compound  symmetry  functional  net spin moment [μB per atom]
trigonal Sr2Y2Zr2O9 (strontium yttrium zirconium oxide)  P-3c1  ML-HSE06  0.000
tetragonal Ti3GeN4  P4/mmm  ML-r²SCAN  0.000
RbLaHgSe3  C2/m  ML-r²SCAN+rVV10  0.000
rhombohedral TiNb4Te4 (titanium niobium telluride)  R-3m  ML-r²SCAN  0.000
hexagonal intermetallic VCu  P-6m2  ML-r²SCAN  0.000
Nb2Al3Te22Rh5  C2/c  ML-r²SCAN+rVV10  0.000
tetragonal PbEuH2I2  P4mm  ML-r²SCAN+rVV10  1.111
CaSc7Ge8Bi7  P-3m1  ML-r²SCAN+rVV10  0.000
tetragonal intermetallic Pa2Ir2Sn  P4/mbm  ML-r²SCAN  0.000
tetragonal intermetallic Ta4TiAl2Pt  P4/mmm  ML-r²SCAN  0.000
orthorhombic intermetallic Hf4AuAg3  Pmmm  ML-r²SCAN  0.001
triclinic GaP3N6  P1  ML-r²SCAN  0.000
triclinic AgHgZn2InTeS4  P1  ML-r²SCAN+rVV10  0.000
orthorhombic intermetallic Ba2AgCu3  Imm2  ML-r²SCAN  0.000
orthorhombic BiAuO3 (bismuth gold oxide)  Pnma  ML-HSE06  0.000
orthorhombic Cs6VSb2PdAu2  Cmcm  ML-r²SCAN  0.000